# A fitted model's guesses for known or invented materials (not first-principles results)

crystal  method  remark  Young's modulus of elasticity [GPa]
amorphous C48Mo17Si17H18 at 2.370 g/cm³  ML-r²SCAN+rVV10  a learned potential made the glass  197
amorphous W87P13 oxide  ML-r²SCAN+rVV10  a learned potential made the glass  39.2
amorphous Te-Se-Ge (32 at.% Se and 29 at.% Ge, balance Te)  ML-r²SCAN+rVV10  a learned potential made the glass  18.3
amorphous Al44Ca37Si19 oxide  ML-r²SCAN+rVV10  a learned potential made the glass  89
amorphous Zr59Al30Si11 oxide  ML-r²SCAN+rVV10  a learned potential made the glass  133
amorphous Hf₃₂.₈Al₄.₅O₄₃.₉N₁₈.₈  ML-r²SCAN+rVV10  a learned potential made the glass  164
amorphous C-B-N (18 at.% B and 5 at.% N, balance C, ρ = 2.802 g/cm³)  ML-r²SCAN+rVV10  a learned potential made the glass  494
amorphous Y-Sr-Ti-B (28 at.% Sr, 25 at.% Ti and 18 at.% B, balance Y)  ML-r2SCAN  a learned potential made the glass; the modulus is about 15% above a fully relaxed glass's  30.2
amorphous Sb-Se-Ti (35 at.% Se and 26 at.% Ti, balance Sb)  ML-r²SCAN+rVV10  a learned potential made the glass  39.2
amorphous Te-Sb-As-Sn (28 at.% Sb, 15 at.% As and 12 at.% Sn, balance Te)  ML-r²SCAN+rVV10  a learned potential made the glass  24.1
amorphous Co-Y-Ta (21 at.% Y and 6 at.% Ta, balance Co)  ML-r2SCAN  a learned potential made the glass; the modulus is about 15% above a fully relaxed glass's  96
amorphous Zr54H39N7 at 2.088 g/cm³  ML-r²SCAN+rVV10  a learned potential made the glass  106